Estimates for ideal, clean interfaces

hexagonal NbN(10-10) on a tetragonal TaO2(110) substrate by estimated r2SCAN+rVV10 => work of separation W_sep 0.8 J m⁻²
tetragonal NbPd3(001) on a cubic LuRh2(100) substrate by estimated r2SCAN+rVV10 => work of separation W_sep 4.5 J m⁻²
monoclinic Ir4Si5(001) on a tetragonal CuAlS2(103) substrate by estimated r2SCAN+rVV10 (remark: this method failed a lab check: work of separation) => work of separation W_sep 1.4 J m⁻²
hexagonal Ru(10-10) on a cubic YIr2(111) substrate by estimated r2SCAN+rVV10 => work of separation W_sep 4.1 J m⁻²
cubic HfB12(111) on a hexagonal close-packed Os(0001) substrate by estimated r2SCAN+rVV10 => work of separation W_sep 6.5 J m⁻²
cubic HoTl(110) on a rhombohedral Zr3O(10-11) substrate by estimated r2SCAN+rVV10 => work of separation W_sep 2.6 J m⁻²
C11b TaNi2(001) on a cubic BaTe(100) substrate by estimated r2SCAN+rVV10 (remark: this method failed a lab check: work of separation) => work of separation W_sep 1.4 J m⁻²
cubic NiAl(110) on a cubic antiperovskite Ca3PN(110) substrate by estimated r2SCAN+rVV10 (remark: this method failed a lab check: work of separation) => work of separation W_sep 1 J m⁻²
orthorhombic PdGe(101) on a cubic FeNi3(100) substrate by estimated r2SCAN+rVV10 => work of separation W_sep 3.9 J m⁻²
face-centered cubic Au(111) on a hexagonal Ti3Se4(10-10) substrate by estimated r2SCAN+rVV10 => work of separation W_sep 1.5 J m⁻²
Pm-3m YPt3(100) on I4/mmm Ba4Sb2O(001) by estimated r2SCAN+rVV10 (remark: this method failed a lab check: work of separation) => work of separation W_sep 1.8 J m⁻²
P4/mmm FePt(001) on Pnma SrRuO3(010) by estimated r2SCAN+rVV10 => work of separation W_sep 4.7 J m⁻²